Rough figures, taken from calculations and perturbed at random.

In the case of Se_As at the In$_{0.5}$Al$_{0.5}$As/In$_{0.5}$Ga$_{0.5}$As(001) interface (0.72·10¹⁴ at./cm²), the segregation energy E$_{seg}$ from the In$_{0.5}$Al$_{0.5}$As interior from approximate DFT-r2SCAN is about -0.03 eV.
For the segregation energy E$_{seg}$ from the GaAs interior for substitutional S on the As or P site at the In$_{0.5}$Ga$_{0.5}$P/GaAs(001) heterointerface (1.56·10¹⁴ at./cm²), the approximate DFT-r2SCAN value is -0.2 eV.
Based on approximate DFT-r2SCAN, the segregation energy E$_{seg}$ from the In$_{0.25}$Ga$_{0.75}$As interior for substitutional Sn on the Ga or In site at the In$_{0.25}$Ga$_{0.75}$As/GaAs(001) heterointerface (1.56·10¹⁴ at./cm²) is estimated at about 0.11 eV.
Approximate DFT-r2SCAN segregation energy E$_{seg}$ from the GaAs interior for Sc in place of Al or Ga at the interface of Al0.5Ga0.5As on GaAs(001) (0.78×10¹⁴ per cm²): -0.11 eV.
The entry for substitutional B on the Ga or In site at the In$_{0.25}$Ga$_{0.75}$As/GaAs(001) heterointerface (1.56·10¹⁴ at./cm²) records the approximate DFT-HSE06 segregation energy E$_{seg}$ from the In$_{0.25}$Ga$_{0.75}$As interior as about 0.0 eV.
For the solute segregation energy ΔE$_{seg}$ referenced to a bulk-like site in Si of Sb incorporated on Ge or Si sites at the boundary between the Si$_{0.5}$Ge$_{0.5}$ layer and the underlying Si(110) (0.6·10¹⁴ at./cm²) (remark: the alloy is an ordered stand-in), approximate DFT-r2SCAN yields 0.0 eV.
Evaluating the segregation energy E$_{seg}$ from the Al$_{0.25}$Ga$_{0.75}$As interior for Sb_As at the Al$_{0.25}$Ga$_{0.75}$As/GaAs(001) interface (0.78·10¹⁴ at./cm²) with approximate DFT-r2SCAN gives -0.1 eV.
For the segregation energy E$_{seg}$ from the Si$_{0.5}$Ge$_{0.5}$ interior for In in place of Ge or Si at the interface of Si0.5Ge0.5 on Si(110) (1.19×10¹⁴ per cm²) (remark: the alloy is an ordered stand-in), the approximate DFT-r2SCAN value is 0.0 eV.
If approximate DFT-r2SCAN is used for O_N at the In$_{0.25}$Ga$_{0.75}$N/GaN(0001) interface (0.95·10¹⁴ at./cm²), the resulting segregation energy E$_{seg}$ from the GaN interior is -0.50 eV.
The table lists the approximate DFT-HSE06 solute segregation energy ΔE$_{seg}$ referenced to a bulk-like site in Si for the Ge/Si(111) heterostructure with an interfacial Ge or Si atom replaced by Sn (1.95·10¹⁴ at./cm²) as about -0.1 eV.
